ML estimates:

Calculations on orthorhombic C9Na6O8Hg2 [P2_12_12_1] with ML-r2SCAN+rVV10 yield an electron band mass of 2.1 mₑ. Calculations on dilute-limit Si incorporation in cubic Ca [Im-3m] with ML-r2SCAN yield an enthalpy of dissolution of the solute from its elemental form of -0.4 eV. Calculations on the interface of GaSb with Al0.875In0.125Sb, strained to Al0.8125Ga0.1875Sb (001) with ML-HSE06+SOC (remark: this method failed a lab check) yield an E_c(In0.125Al0.875Sb) - E_c(GaSb) of 0.6 eV. With ML-r2SCAN+rVV10, we obtain for Rh(111) on C-ended W2C(110) (ζ-Fe2N structure) (remark: this method failed a lab check) a W_sep of 4.0 J m⁻². With ML-r2SCAN, we obtain for monoclinic Cs8(NO2)(N3)7(100) surface [Pc] (from the bulk band edges) an ionization potential (IP) of 4.8 eV. With ML-r2SCAN+rVV10, we obtain for Al (110)/1L-HfS2 an energy per unit area to separate the interface into unrelaxed slabs of 0.7 J m⁻². Calculations on rhombohedral Gd6WO12(0001) surface [R-3] (from the bulk band edges) with ML-HSE06 yield an ionization potential (IP) of 6.8 eV. Calculations on the (101) surface of Zr4TiN5 [I4/m] with ML-r2SCAN yield a work function φ of 2.8 eV. With an ML model of the study of adsorption in HSE06+D4 (starting from r2SCAN+rVV10's structures), we obtain for tetragonal Cu2ZnSnS4(100) surface [I-4] a ΔE_ads of O (HSE06-D4) of 1.1 eV. With ML-r2SCAN, we obtain for a neutral vacancy on the Ag sublattice (V_Ag) in monoclinic AgAlGe2O6 [C2/c] (Ag-rich) a formation energy of 1.1 eV. With ML-r2SCAN+rVV10 with HSE06 band edges, we obtain for Fm-3m SrO(100) on F-43m SiGe(110) an E_v(SrO) - E_v(SiGe) of -2.4 eV. With ML-r2SCAN+rVV10 with HSE06 band edges, we obtain for antisite Se on the Si sublattice (Se_Si) in hexagonal Lu3CuSiSe7 [P6_3] (in the growth that favours it most) (remark: further charges may be stable) an energy of defect formation with the Fermi level at the gap centre of 2.3 eV. With an ML model of the study of adsorption in HSE06+D4 (starting from r2SCAN's structures), we obtain for trigonal Ti4Be12Ni2B6Au(11-20) surface [P-3m1] an adsorption energy E_ads of OH calculated using HSE06 with the D4 dispersion correction of -2.3 eV. With ML-r2SCAN, we obtain for a crystalline Hf3VN4/amorphous HfO2 stack (remark: a learned potential made the glass; this method failed a lab check) an effective work function of 3.6 eV. With ML-r2SCAN, we obtain for crystalline NbZrC2 on amorphous SiO2 (remark: a learned potential made the glass) a work per unit area to separate the interface without relaxation of 1.0 J m⁻². With ML-r2SCAN, we obtain for amorphous Si93Sc7 oxynitride with 40% N (remark: a learned potential made the glass) an estimated band gap E_g including band-tail states of 3.2 eV.